At the ML-r2SCAN+rVV10 shifted to the HSE06 gap level, SnMgNaKSe$_{4}$ (P2/c) shows an ideal solar cell efficiency for a 0.5 μm thick absorber with direct absorption only of 13.5 %.

According to ML-r2SCAN+U shifted to the HSE06 gap, ScGaKCl$_{6}$ (P$\bar{3}$1c) has an ideal solar cell efficiency for a 0.5 μm thick absorber with direct absorption only of 1.8 %.

According to ML-r2SCAN+rVV10 shifted to the HSE06 gap, HfLiRbSe$_{3}$ (C2/c) has an ideal solar cell efficiency for a 0.5 μm thick absorber with direct absorption only of 15.9 %.

At the ML-r2SCAN+rVV10 shifted to the HSE06 gap level, H$_{6}$O$_{2}$HfF$_{6}$ (C2/c) shows an ideal solar cell efficiency for a 0.5 μm thick absorber with direct absorption only of 0.0 %.

According to ML-r2SCAN+U shifted to the HSE06 gap, InRbFr$_{2}$F$_{6}$ (P2$_{1}$) has an ideal solar cell efficiency for a 0.5 μm thick absorber with direct absorption only of 0.1 %.

According to ML-r2SCAN shifted to the HSE06 gap, AlGdSr$_{3}$O$_{6}$ (R$\bar{3}$c) has an ideal solar cell efficiency for a 0.5 μm thick absorber with direct absorption only of 0.0 %.

At the ML-r2SCAN+rVV10 shifted to the HSE06 gap level, In$_{3}$Pa$_{3}$Sc$_{2}$Li$_{3}$I$_{24}$ (P2$_{1}$) shows an ideal solar cell efficiency for a 0.5 μm thick absorber with direct absorption only of 11.9 %.

According to ML-r2SCAN shifted to the HSE06 gap, SnCs$_{2}$O$_{2}$S (Cmcm) has an ideal solar cell efficiency for a 0.5 μm thick absorber with direct absorption only of 0.2 %.

At the ML-r2SCAN shifted to the HSE06 gap level, Ca$_{3}$NF$_{3}$ (Pm$\bar{3}$m) shows an ideal solar cell efficiency for a 0.5 μm thick absorber with direct absorption only of 3.5 %.

At the ML-r2SCAN shifted to the HSE06 gap level, Ba2Hf7O18 (P-1) shows an ideal solar cell efficiency for a 0.5 μm thick absorber with direct absorption only of 0.1 %.

According to ML-r2SCAN+rVV10 shifted to the HSE06 gap, K$_{2}$CN$_{2}$ (Immm) has an ideal solar cell efficiency for a 0.5 μm thick absorber with direct absorption only of 0.0 %.

According to ML-r2SCAN+rVV10 shifted to the HSE06 gap, NaAg$_{5}$Cl$_{6}$ (C2/m) has an ideal solar cell efficiency for a 0.5 μm thick absorber with direct absorption only of 0.7 %.

At the ML-r2SCAN+rVV10 shifted to the HSE06 gap level, C$_{3}$Ge$_{6}$N$_{8}$Nb$_{2}$O$_{4}$ (P$\bar{1}$) shows an ideal solar cell efficiency for a 0.5 μm thick absorber with direct absorption only of 14.6 %.

According to ML-r2SCAN+rVV10 shifted to the HSE06 gap, Mg$_{3}$Rb$_{4}$Cl$_{10}$ (I4/mmm) has an ideal solar cell efficiency for a 0.5 μm thick absorber with direct absorption only of 0.0 %.

According to ML-r2SCAN shifted to the HSE06 gap, Sc$_{2}$Mg$_{3}$TeO$_{9}$ (P6$_{3}$mc) has an ideal solar cell efficiency for a 0.5 μm thick absorber with direct absorption only of 0.0 %.

According to ML-r2SCAN+rVV10 shifted to the HSE06 gap, SnAgBaNaSe$_{4}$ (I$\bar{4}$) has an ideal solar cell efficiency for a 0.5 μm thick absorber with direct absorption only of 12.0 %.